Approximate values: calculated results with some random noise added.

Within approximate r2SCAN+rVV10 with HSE06 band edges, the Schottky barrier to the valence band for Cmcm TaB(001) on C2/c Lu2SiO5(20-1) (remark: this method failed a lab check: a barrier's change between two metals on one substrate) comes to about 4.7 eV.
[approximate hybrid DFT (HSE06)] The segregation energy from bulk GaN for Sn_Ga or Sn_In at the In₀.₂₅Ga₀.₇₅N/GaN(0001) interface (2.85·10¹⁴ at./cm²) is about -0.2 eV.
Within approximate DFT (r2SCAN), the segregation energy relative to bulk silicon for Sn incorporated on Ge or Si sites at the boundary between the Si₀.₅Ge₀.₅ layer and the underlying Si(001) (1.69·10¹⁴ at./cm²) (remark: the alloy is an ordered stand-in) comes to about -0.1 eV.
Based on approximate DFT (r2SCAN), the segregation energy from bulk Si₀.₅Ge₀.₅ for Zn incorporated on Ge or Si sites at the boundary between the Si₀.₅Ge₀.₅ layer and the underlying Si(111) (1.95·10¹⁴ at./cm²) (remark: the alloy is an ordered stand-in) is estimated at about 0.04 eV.
Within approximate r2SCAN+rVV10 with HSE06 band edges, the Ev(SbI₃) - Ev(WSe₂) for WSe2 on SbI3 (remark: this method failed a lab check: barrier for holes) comes to about -1.45 eV.
If approximate r2SCAN (VASP, unrelaxed) is used for a substitutional phosphorus dopant at the amorphous-Ti₀.₅₀Si₀.₅₀-on-Si contact (wide sample 6, atomic layer 1, Si site 5, neighbouring atoms: 1 Ti and 4 Si), the resulting ΔΦBn is about -0.2 eV.
The approximate DFT (r2SCAN) number for the Gibbs energy of GB segregation of Mn-doped Co at 400 K is about -0.4 eV.
Using approximate PBE0, we find that the binding energy of the complex (positive = bound) for (Si(Hf)-Y(Hf))³⁻ from Si(Hf)²⁻ + Y(Hf)⁻ for a pair made of Hf-site Y and Hf-site Si in ferroelectric orthorhombic hafnium(IV) oxide is about 0.11 eV.
For a system consisting of the GaAs/Al₀.₇₅Ga₀.₂₅As₀.₅P₀.₅ heterojunction grown on GaAs(110), the approximate HSE06+SOC Ec(Al₀.₇₅Ga₀.₂₅As₀.₅P₀.₅) - Ec(GaAs) is 0.12 eV.
Going by approximate HSE06 (Ansatz, on a learned potential's structure, mesh ang: 32), the segregation energy normalized by the number of defects for a Σ27(115) grain boundary in Ir, second form, with H for its tight atom should be -0.5 eV.
